Machine-learning estimates, not calculations

- alpha-quartz GeO2 in P3121, magnesium-yttrium pair (Mg(Ge)–Y(Ge)): ML-predicted HSE06 binding energy of the complex (positive if bound) for n-type limit, E_F = E_c -1.33 eV
- zinc-blende ZnS, carbon-sodium pair (C(S)–Na(Zn)): estimated HSE06 binding energy of the complex (positive if bound) for C(S)^1- + Na(Zn)^1- ⇌ (C(S)-Na(Zn))^2- -0.08 eV
- HfO2 in Pca21, Mg on Hf's site next to interstitial F: surrogate HSE06 (remark: shallow levels aren't counted) (1−/3−) level relative to the valence band maximum 1.87 eV
- SiC in F-43m, Cd migration by the vacancy mechanism, 3C, on Si's site, paired with a vacancy of Si, charge -1: ML-predicted HSE06 migration barrier 4.59 eV
- diamond cubic Si in Fd-3m, chlorine-potassium pair (Cl(i)–K(i)): estimated HSE06 binding energy of the complex (positive if bound) for neutral pair from neutral constituents 0.57 eV
- tetragonal SnO2 in P42/mnm, vacancy-assisted diffusion of substitutional molybdenum on tin sites, rutile, doubly negative: ML-estimated r²SCAN migration barrier 3.79 eV
- HfSiO4 in I41/amd, Al on Si's site next to Be on Si's site: ML-estimated HSE06 (remark: shallow levels aren't counted) (0/1−) level's depth below the conduction band minimum 6.08 eV
- beta-Si3N4 in P63/m, iron-yttrium pair (Fe(Si)–Y(Si)): ML-predicted HSE06 binding energy of the complex (positive if bound) for E_F = E_v + E_g/2 -0.44 eV
- rutile TiO2 in P42/mnm, vacancy of Ti next to a vacancy of Ti: ML-HSE06 binding energy of the complex (positive if bound) for V(Ti)^4- + V(Ti)^0 ⇌ (V(Ti)-V(Ti))^4- 0.48 eV
- wurtzite ZnO in P63mc, Cd on Zn's site next to a vacancy of Zn: surrogate HSE06 binding energy of the complex (positive if bound) for Cd(Zn)^0 + V(Zn)^2- ⇌ (Cd(Zn)-V(Zn))^2- 0.1 eV
- sapphire (Al2O3), hafnium-lithium pair (Hf(Al)–Li(Al)): surrogate HSE06 binding energy of the complex (positive if bound) for E_F = E_v + E_g/2 1.34 eV
- β-Ga2O3 in C2/m, Mo on Ga's site next to Sb on Ga's site: ML-HSE06 binding energy of the complex (positive if bound) for neutral pair from neutral constituents 0.08 eV
- Si2N2O in Cmc21, Ge on Si's site next to Si on O's site: ML-predicted HSE06 (remark: shallow levels aren't counted) (4+/3+) level's depth below the conduction band minimum 6.44 eV
- cubic GaP in F-43m, interstitial fluorine diffusion, zinc-blende, singly positive: ML-r²SCAN migration barrier 1.52 eV
- antiferrodistortive SrTiO3, fluorine-nitrogen pair (F(i)–N(i)): estimated HSE06 binding energy of the complex (positive if bound) for neutral pair from neutral constituents 1.46 eV
- wurtzite AlN in P63mc, nickel-hydrogen pair (Ni(Al)–H(i)): ML-predicted HSE06 binding energy of the complex (positive if bound) for n-type limit, E_F = E_c -0.59 eV
- InP in F-43m, vanadium migration by the interstitial mechanism, zinc-blende, charge +2: ML-estimated HSE06 migration barrier 1.39 eV
- alpha-quartz SiO2, vacancy-potassium pair (V(Si)–K(i)): ML-HSE06 (remark: shallow levels aren't counted) (0/1−) level relative to the valence band maximum 3.03 eV
- bixbyite In2O3, beryllium-carbon pair (Be(In)–C(i)): surrogate HSE06 (remark: shallow levels aren't counted) (3+/1+) level relative to the valence band maximum 2.33 eV
- cubic BN in F-43m, chlorine-fluorine pair (Cl(N)–F(N)): ML-estimated HSE06 binding energy of the complex (positive if bound) for Cl(N)^0 + F(N)^1- ⇌ (Cl(N)-F(N))^1- 2.65 eV
- wurtzite GaN, fluorine-phosphorus pair (F(N)–P(Ga)): surrogate HSE06 (remark: shallow levels aren't counted) (4+/2+) level relative to the valence band maximum 1.15 eV
- sphalerite ZnTe, lanthanum-niobium pair (La(Zn)–Nb(Zn)): estimated HSE06 binding energy of the complex (positive if bound) for La(Zn)^1+ + Nb(Zn)^0 ⇌ (La(Zn)-Nb(Zn))^1+ 0.15 eV
- A-La2O3, arsenic-niobium pair (As(La)–Nb(La)): surrogate HSE06 binding energy of the complex (positive if bound) for As(La)^2+ + Nb(La)^2+ ⇌ (As(La)-Nb(La))^4+ 0.32 eV
- cubic AlAs in F-43m, interstitial argon diffusion, zinc-blende, net charge 0: ML-predicted HSE06 migration barrier 1.14 eV
- m-ZrO2, chromium-fluorine pair (Cr(i)–F(i)): surrogate HSE06 (remark: shallow levels aren't counted) (3+/2+) level relative to the valence band maximum 0.67 eV
- HfZrO4 in Pc, As on Hf's site next to S on O's site, an ordered alloy: estimated HSE06 binding energy of the complex (positive if bound) for As(Hf)^1+ + S(O)^2+ ⇌ (As(Hf)-S(O))^3+ 1.07 eV
- diamond-cubic Ge, copper-lithium pair (Cu(i)–Li(i)): ML-estimated HSE06 binding energy of the complex (positive if bound) for neutral pair from neutral constituents 0.08 eV
- C in Fd-3m, interstitial Co next to interstitial Li: ML-estimated HSE06 (remark: shallow levels aren't counted) (2+/1+) level relative to the valence band maximum 2.26 eV
- cubic Sc2O3 in Ia-3, interstitial lanthanum diffusion, bixbyite, triply positive: surrogate HSE06 migration barrier 2.23 eV
- cubic GaAs, boron-niobium pair (B(Ga)–Nb(Ga)): surrogate HSE06 (remark: shallow levels aren't counted) (1+/0) level relative to the valence band maximum 0.68 eV
- c-BAs, germanium-vacancy pair (Ge(B)–V(B)): surrogate HSE06 binding energy of the complex (positive if bound) for Ge(B)^1+ + V(B)^1- ⇌ (Ge(B)-V(B))^0 0.94 eV
- hexagonal MoS2 in P63/mmc, interstitial tungsten diffusion, bulk 2H, singly positive: ML-predicted r²SCAN migration barrier 1.3 eV